Estimated by a model fitted to DFT

formula & symmetry & case & functional & result \\
\hline
diamond cubic Si & Fd-3m & Al on Si's site next to Au on Si's site & ML-predicted HSE06 & pair binding energy (positive = bound) for (Al(Si)–Au(Si))[−2] formed from Al(Si)[−1] + Au(Si)[−1] 0.31 eV \\
θ-Al2O3 & - & vacancy-assisted diffusion of substitutional Se on O sites, charge state 0 & ML-estimated r²SCAN & migration barrier 4.16 eV \\